Machine-learning estimates, not calculations

formula & symmetry & system & theory & remark & result \\
\hline
monoclinic HfZrO4 & Pc & Ga-for-Hf substitution adjacent to a Sc-for-Hf substitution, modeled as an ordered alloy & ML-predicted HSE06 & - & binding energy (Fermi level at the host's own trapped hole's level, positive = bound) 0.73 eV \\
4H-SiC & - & Bi–vacancy pair moving on the C sublattice, q = -2 & ML-predicted HSE06 & - & migration barrier 4.3 eV \\
GaAs & - & O-for-As substitution adjacent to a Re-for-Ga substitution & ML-predicted HSE06 & - & binding energy (O_As^{×} + Re_Ga^{×} -> (O_As–Re_Ga)^{×}, positive = bound) 0.83 eV \\
monoclinic InGaZnO4 & P2/m & B-for-In substitution adjacent to a La-for-In substitution, modeled as an ordered alloy & ML-estimated HSE06 & shallow levels aren't counted & (+1/0) donor level above the valence band 0.55 eV \\
fluorite CaF2 & - & C-for-Ca substitution adjacent to a C-for-Ca substitution & ML-predicted HSE06 & - & binding energy (C_Ca^{×} + C_Ca^{••} -> (C_Ca–C_Ca)^{••}, positive = bound) 2.97 eV \\
zircon-type HfSiO4 & - & W hopping between interstitial positions, q = 0 & surrogate HSE06 & - & migration barrier 1.12 eV \\
m-HfO2 & - & In-for-Hf substitution adjacent to a Nb-for-Hf substitution & ML-HSE06 & shallow levels aren't counted & (0/-1) acceptor level above the valence band 4.02 eV \\
α-SnO & P4/nmm & Be on Sn's site next to Nb on Sn's site & ML-HSE06 & - & binding energy (Be_Sn^{×} + Nb_Sn^{•} -> (Be_Sn–Nb_Sn)^{•}, positive = bound) 0.15 eV \\
bixbyite Y2O3 & - & Si–vacancy pair moving on the O sublattice, q = 0 & ML-estimated r2SCAN & - & migration barrier 2.45 eV \\
AlN & - & Sb-for-Al substitution adjacent to a Si-for-N substitution & ML-predicted HSE06 & shallow levels aren't counted & (+3/+2) triple donor level above the valence band 0.9 eV \\
monoclinic ZrO2 & P2_1/c & F-for-O substitution adjacent to a P-for-Zr substitution & ML-HSE06 & - & binding energy (Fermi level at the host's own trapped hole's level, positive = bound) 0 eV \\
β-Ga2O3 & - & Fe-for-Ga substitution adjacent to interstitial Cl & ML-predicted HSE06 & shallow levels aren't counted & (+1/0) donor level above the valence band 2.54 eV \\
Si2N2O & Cmc21 & As on O's site next to O on N's site & surrogate HSE06 & - & binding energy (As_O′ + O_N′ -> (As_O–O_N)′′, positive = bound) 0.29 eV \\
GaN & - & In-for-Ga substitution adjacent to a La-for-Ga substitution & ML-estimated HSE06 & - & binding energy (In_Ga^{×} + La_Ga^{×} -> (In_Ga–La_Ga)^{×}, positive = bound) -0.04 eV \\
zinc-blende SiGe & F-43m & C on Ge's site next to interstitial H, an ordered alloy & ML-predicted HSE06 & - & binding energy (C_Ge^{×} + H_i^{•} -> (C_Ge–H_i)^{•}, positive = bound) 0.83 eV \\
zinc-blende ZnS & F-43m & Sc on Zn's site next to interstitial O & ML-estimated HSE06 & shallow levels aren't counted & (+1/-1) transition level above the valence band 1.44 eV \\
rhombohedral LaAlO3 & - & Ta hopping between interstitial positions, q = +2 & surrogate HSE06 & - & migration barrier 1.96 eV \\
ZnTe & F-43m & Cr migration by the interstitial mechanism, zinc-blende, charge +3 & ML-estimated r2SCAN & - & migration barrier 0.93 eV \\
β-Si3N4 & P63/m & C on Si's site next to interstitial Cr & surrogate HSE06 & - & binding energy (C_Si^{×} + Cr_i^{••} -> (C_Si–Cr_i)^{••}, positive = bound) 1.82 eV \\
diamond (C) & - & Ge at a substitutional site adjacent to a vacancy & ML-predicted HSE06 & - & binding energy (Ge_C^{×} + V_C′′ -> (Ge_C–V_C)′′, positive = bound) 8.46 eV \\
c-BN & - & Fe-for-B substitution adjacent to a Si-for-B substitution & ML-HSE06 & shallow levels aren't counted & (-1/-2) double acceptor level above the valence band 5.77 eV \\
zircon (ZrSiO4) & - & P-for-Si substitution adjacent to an Y-for-Si substitution & ML-HSE06 & shallow levels aren't counted & (0/-2) transition level above the valence band 5.79 eV \\
corundum (Al2O3) & - & Cl-for-O substitution adjacent to a Sn-for-Al substitution & ML-HSE06 & - & binding energy (Fermi energy at the valence band edge, positive = bound) -0.41 eV \\
InP & - & interstitial C adjacent to interstitial Ni & surrogate HSE06 & - & binding energy (neutral defects, positive = bound) 0.77 eV \\
rhombohedral YOF & - & Zr hopping between interstitial positions, q = +4 & surrogate r2SCAN & - & migration barrier 2.43 eV \\
α-quartz GeO2 & P3121 & Hf on Ge's site next to interstitial Ni & estimated HSE06 & - & binding energy (Fermi level at the host's own trapped hole's level, positive = bound) 0.11 eV \\
ZnO & - & interstitial K adjacent to interstitial Ni & surrogate HSE06 & - & binding energy (Fermi energy at the conduction band edge, positive = bound) 0.08 eV \\
bixbyite Sc2O3 & - & B hopping between interstitial positions, q = -1 & ML-estimated r2SCAN & - & migration barrier 1.79 eV \\
hexagonal La2O3 & P-3m1 & B on La's site next to a vacancy of La & ML-HSE06 & shallow levels aren't counted & (-1/-3) transition level above the valence band 1.64 eV \\
2H-WS2 & - & C-for-S substitution adjacent to interstitial Cu & surrogate HSE06 & - & binding energy (Fermi energy at the conduction band edge, positive = bound) 2.04 eV \\
diamond cubic Si & Fd-3m & Cu on Si's site next to interstitial vanadium (V, which isn't a vacancy) & surrogate HSE06 & - & binding energy (Cu_Si′ + vanadium_i^{×} -> (Cu_Si–vanadium_i)′, positive = bound) 2.04 eV \\
AlAs & - & La hopping between interstitial positions, q = +1 & ML-HSE06 & - & migration barrier 1.61 eV \\